Output of a DFT surrogate for materials that may not exist.

* Cr2FePd9 (P4/mmm): ML-r2SCAN meta-GGA bulk modulus under hydrostatic loading 172 GPa